Predictions of a model fitted to DFT for materials that may not exist (not calculations)

ML-r2SCAN gives Ti$_{8}$Zn$_{3}$In$_{3}$N$_{8}$ (space group Pbam) a predicted band gap of 0.0 eV.
ML-r2SCAN predicts that HgS2O7 (space group P-1) has an ion-clamped dielectric constant (r²SCAN) of 2.7.
ML-r2SCAN predicts that BaCu$_{3}$SbO$_{5}$ (space group P2/m) has a static k value of 12.
ML-r²SCAN with HSE06's shift predicts that yttrium-germanium-selenium-sulfur glass (19 at.% Y, 41 at.% Ge, 32 at.% Se and 8 at.% S) (remark: a learned potential made the glass; this method failed a lab check) has a predicted band gap energy by the Tauc method of 1.2 eV.
ML-r2SCAN gives Sc$_{6}$InGa$_{5}$ (space group P$\bar{6}$2m) a Drude plasma energy ħΩ_p of 3.0 eV.
ML-r2SCAN predicts that an AlLa gate on a-SiO$_{2}$ (remark: a learned potential made the glass) has a work per unit area to separate the interface without relaxation of 2.1 J/m^2.
ML-r2SCAN gives LiZn$_{2}$AlO$_{4}$ (space group I$\bar{4}$) an ion-clamped dielectric constant (r²SCAN) of 3.3.
ML-r²SCAN+rVV10 with HSE06 band edges predicts that HoHg(100) (Pm$\bar{3}$m) on a RbF(100) (Fm$\bar{3}$m) substrate (remark: this method failed a lab check; 4f levels left out) has an n-type Schottky barrier of 0.2 eV.